Estimates, from a fitted model

For each compound: ML-estimated C_11 [GPa]; ML-estimated shear modulus [gigapascals]
MoCoSc, 230, 44
CoNbMo, 350, 90
Mn1.2Eu1.8Ga, 58, 20
As4Ga3In, 100, 40
TlAs<sub>3</sub>F<sub>18</sub>, 21, 7.2
Er<sub>5</sub>Si<sub>3</sub> (P6<sub>3</sub>/mcm), 170, 56
Ag<sub>0.91</sub>Au<sub>0.09</sub>, 140, 33
Ti0.14V0.86, 200, 43
ZnLiF<sub>3</sub>, 140, 39
CdCl, 31, 10
SI<sub>6</sub>, 12, 4.8
GaAlCaF<sub>8</sub>, 130, 37
LuCu<sub>2</sub>CW<sub>2</sub>, 330, 90
Mn<sub>15</sub>Ge<sub>26</sub>, 160, 56
MgRb<sub>2</sub>H<sub>4</sub>, 40, 13
NbTaMg, 190, 51
CoTe, 140, 43
BiLiCs<sub>2</sub>Cl<sub>6</sub>, 34, 10
NiCoV, 270, 90
SrCd2P1.8As0.2, 110, 36
RhSc<sub>3</sub>S<sub>6</sub>, 120, 39
CdSb<sub>8</sub>S<sub>10</sub>Cl<sub>6</sub>, 39, 14
Nb<sub>0.2</sub>Mo<sub>0.8</sub>, 410, 110
CeSi<sub>6</sub>, 160, 56
Co0.17Fe2.83O4 (Fd-3m), 260, 60
Ga0.9Sc0.1As, 110, 39
Tb2BH9O9, 100, 27
CNi<sub>12</sub>Ge<sub>4</sub>Er<sub>6</sub>, 200, 61
P<sub>2</sub>NiO<sub>6</sub> (P4<sub>2</sub>/mnm), 180, 57
Mo<sub>3</sub>Sb<sub>1.94</sub>Te<sub>5.06</sub>, 130, 33
Cd<sub>2</sub>Sb<sub>3</sub>, 56, 18
Ce0.12Gd0.88, 61, 21